A fitted model's guesses for materials that may not exist

formula  symmetry  case  theory  remark  result
AuY₄PTe₂(1 1 0) surface  P2/m  -  ML-r²SCAN+rVV10  -  surface energy σ 0.90 J m-2
monolayer WSi₂N₄/TaSe₂  -  -  ML-r²SCAN+rVV10 with HSE06 band edges  this method failed a lab check  barrier height Φ_Bn 2.33 eV
Ta₂CrEu₂O₈  P-1  -  ML-r²SCAN+U  -  K_0 122 GPa
V2CSb  P63/mmc  (10-10) surface  ML-r2SCAN meta-GGA  -  surface energy σ 1.25 J m-2
amorphous Cu56Ga44 oxide  -  -  ML-r²SCAN+rVV10  a learned potential made the glass  Young's modulus E 88 GPa
amorphous Al₀.₆₄Se₀.₂₈B₀.₀₈  -  -  ML-r²SCAN+rVV10  a learned potential made the glass  ρ 3.41 g/cc
interface between Ru₂Si and ZnO(000-1)  -  -  ML-r²SCAN with HSE06 band edges  this method failed a lab check  barrier height Φ_Bn -0.12 eV
P(010) covered by NaInSe₂(10-14)  -  -  ML-r²SCAN+rVV10  this method failed a lab check  W_sep 0.33 J m-2